Predictions of a model fitted to DFT for materials that may not exist (not calculations)

With ML-r2SCAN+rVV10 shifted to the HSE06 gap, we obtain for Au2 Ge1 O2 in #14 an absorption coefficient at 589 nm from direct transitions of 2 per μm.

Calculations on O15 Pb5 Ti3 Zr2 in #25 with ML-r2SCAN shifted to the HSE06 gap yield an absorption coefficient at 589 nm from direct transitions of 0 per μm.